Rough figures, taken from calculations and perturbed at random

Q: What does approximate HSE06 give for Si at a site normally held by Hf immediately neighbouring Zr occupying one Hf site in polar orthorhombic HfO2?
A: The reaction energy gain for Si_Hf(0) + Zr_Hf(0) → Si_Hf–Zr_Hf(0) is 0.31 eV.